* ScY on an a-ZrO2 substrate: ML-r²SCAN (remark: a learned potential made the glass) unrelaxed work of separation 4.96 J/m²
* HfSi3 on an a-Al2O3 substrate: ML-r²SCAN (remark: a learned potential made the glass) unrelaxed work of separation 1.31 J/m²
* Ag3Sn on an a-HfO2 substrate: ML-r²SCAN (remark: a learned potential made the glass) unrelaxed work of separation 0.49 J/m²
* Zr3Sr on an a-Al2O3 substrate: ML-r²SCAN (remark: a learned potential made the glass) unrelaxed work of separation 2.52 J/m²
* largely disordered PtZr on amorphous Al2O3 with 4.5 O/nm² between them: ML-r²SCAN (remark: a learned potential made the glass) unrelaxed work of separation 3.42 J/m²
* crystalline Nb3Ta on an a-HfO2 substrate: ML-r²SCAN (remark: a learned potential made the glass) unrelaxed work of separation 3.03 J/m²
* crystalline ZrTa on an a-Al2O3 substrate, interfacial oxygen 7 nm⁻²: ML-r²SCAN (remark: a learned potential made the glass) unrelaxed work of separation 2.27 J/m²
* largely disordered Zr3Pt on amorphous Al2O3: ML-r²SCAN (remark: a learned potential made the glass) unrelaxed work of separation 3.88 J/m²
* NbPb on an a-ZrO2 substrate: ML-r²SCAN (remark: a learned potential made the glass) unrelaxed work of separation 0.39 J/m²
* crystalline Ba3YN4 on amorphous HfO2 with 7 O/nm² between them: ML-r²SCAN (remark: a learned potential made the glass) unrelaxed work of separation 3.00 J/m²
* crystalline Y3Pb on an a-ZrO2 substrate: ML-r²SCAN (remark: a learned potential made the glass) unrelaxed work of separation 4.39 J/m²
* largely disordered CrZr on an a-ZrO2 substrate: ML-r²SCAN (remark: a learned potential made the glass) unrelaxed work of separation 4.40 J/m²